These calculated values have been blurred a little, so none is exact

approximate HSE06 hybrid DFT gives an interstitial hydrogen atom in hexagonal gallium nitride a transition level above valence band (+1/-1) of 2.59 eV. approximate HSE06 hybrid DFT predicts that a substitutional tin impurity adjacent to a substitutional tin impurity in diamond (carbon) (remark: Sn_C–Sn_C(0) may not be converged; Sn_C–Sn_C(-2) may not be converged) has a transition level above valence band (0/-2) of 4.61 eV. approximate HSE06 hybrid DFT gives an interstitial sodium atom in α-quartz silica (remark: the host may rearrange around Na_i(-1)) a transition level above valence band (+1/-1) of 6.79 eV. approximate HSE06 hybrid DFT predicts that F on O's site next to Si on Y's site in cubic Y2O3 [Ia-3] has a transition level above valence band (+2/0) of 3.78 eV. approximate HSE06 hybrid DFT predicts that Al on Hf's site next to interstitial H in monoclinic HfO2 [P21/c] has a transition level above valence band (0/-2) of 4.29 eV. approximate HSE06 hybrid DFT predicts that a sulfur atom occupying an oxygen lattice site adjacent to a lithium atom occupying a gallium lattice site in β-gallium oxide [C2/m, no. 12] has a transition level above valence band (0/-2) of 2.29 eV. approximate HSE06 hybrid DFT predicts that the arsenic–vacancy pair (E center) in diamond cubic silicon [Fd-3m, no. 227] has a transition level above valence band (0/-1) of 0.52 eV. approximate HSE06 hybrid DFT gives Hf on Si's site next to P on Si's site in beta-Si3N4 [P63/m] a transition level above valence band (-1/-3) of 4.69 eV.